Machine-learning estimates, not calculations

formula	space group	system	method	result
zinc-blende GaSb	-	Be–B complex (Be_{Ga}–B_{Ga})	ML-HSE06	binding energy of the complex (B_{Ga}⁰ + Be_{Ga}⁻ ⇌ (B_{Ga}–Be_{Ga})⁻, positive = bound) -0.08 eV
zinc-blende SiC	-	O–Bi complex (O_{C}–Bi_{C})	surrogate HSE06	binding energy of the complex (EF = Ev + Eg/2, positive = bound) -0.37 eV
β-Si₃N₄	#176	Mn–Fe complex (Mnᵢ–Fe_{Si})	ML-estimated HSE06	binding energy of the complex (Fe_{Si}⁻ + Mnᵢ²⁺ ⇌ (Fe_{Si}–Mnᵢ)⁺, positive = bound) 2.35 eV
monoclinic HfO2	P21/c	Mg on Hf's site next to interstitial Ni	ML-predicted HSE06	binding energy of the complex (Mg_{Hf}²⁻ + Niᵢ⁰ ⇌ (Mg_{Hf}–Niᵢ)²⁻, positive = bound) 0.77 eV
zinc-blende GaP	F-43m	Fe on Ga's site next to In on Ga's site	ML-HSE06	binding energy of the complex (Fe_{Ga}⁻ + In_{Ga}⁰ ⇌ (Fe_{Ga}–In_{Ga})⁻, positive = bound) 0.04 eV
zinc-blende GaAs	-	Na–Hf complex (Na_{Ga}–Hf_{Ga})	ML-predicted HSE06	binding energy of the complex (Hf_{Ga}⁺ + Na_{Ga}²⁻ ⇌ (Hf_{Ga}–Na_{Ga})⁻, positive = bound) 0.62 eV
monoclinic InGaZnO₄	#10	W–Sc complex (W_{Zn}–Sc_{In}), alloy in an ordered configuration	ML-HSE06	binding energy of the complex (Sc_{In}⁰ + W_{Zn}⁴⁺ ⇌ (Sc_{In}–W_{Zn})⁴⁺, positive = bound) 0.02 eV
hexagonal La₂O₃	#164	vacancy–Zn complex (Vac_{La}–Zn_{La})	surrogate HSE06	binding energy of the complex (Zn_{La}⁰ + Vac_{La}⁰ ⇌ (Zn_{La}–Vac_{La})⁰, positive = bound) 0.89 eV
sinoite (Si₂N₂O)	-	N–vacancy complex (Nᵢ–Vac_{O})	ML-estimated HSE06	binding energy of the complex (Vac_{O}⁰ + Nᵢ⁻ ⇌ (Vac_{O}–Nᵢ)⁻, positive = bound) 2.35 eV
monoclinic ZrO₂	-	vacancy–Sn complex (Vac_{O}–Sn_{Zr})	ML-HSE06	binding energy of the complex (neutral defects, positive = bound) 1.98 eV
rutile SnO2	P42/mnm	Mg on Sn's site next to interstitial Cu	surrogate HSE06	binding energy of the complex (Mg_{Sn}²⁻ + Cuᵢ⁺ ⇌ (Mg_{Sn}–Cuᵢ)⁻, positive = bound) 1.63 eV
cubic C	#227	Bi–Al complex (Bi_{C}–Al_{C})	estimated HSE06	binding energy of the complex (neutral defects, positive = bound) 3.76 eV